Within ML-r2SCAN, RaSeO3 [Cc] is found to have a high-frequency dielectric constant of 3.3.

C4H3N5 [P21/c] was studied in ML-HSE06, on the structure from r2SCAN, where its high-frequency dielectric constant (HSE06) equals 2.9.

Ba3Ce2O7 [I4/mmm] was studied in ML-HSE06, where its high-frequency dielectric constant equals 4.1.

Rb2Mg6Sn3H4Pt [P21] was studied in ML-r2SCAN, where its high-frequency dielectric constant equals 9.

C6H4P4N2F8 [P-1] was studied in ML-r2SCAN, where its ε∞ (r2SCAN) equals 2.5.

Ba3MgTi2O8 [P-3m1] was studied in ML-r2SCAN, where its ε∞ (r2SCAN) equals 3.7.

Sr2GeTe4 [P-1] was studied in ML-r2SCAN and r2SCAN+rVV10, where its high-frequency dielectric constant equals 7.6.

Within ML-HSE06, Dy2OSe2 [P-1] is found to have a high-frequency dielectric constant of 5.9.

Within ML-r2SCAN and r2SCAN+rVV10, RbLaZnSe3 [P1] is found to have a high-frequency dielectric constant of 5.0.

Within ML-r2SCAN+U and HSE06, Mn3VO6 [Cmc21] is found to have a high-frequency dielectric constant of 4.5.

Within ML-r2SCAN+U and HSE06, Fe3TaO7 [C2/m] is found to have a high-frequency dielectric constant of 4.9.

Cd4SiS4Cl4 [P4] was studied in ML-r2SCAN and r2SCAN+rVV10, where its high-frequency dielectric constant equals 4.3.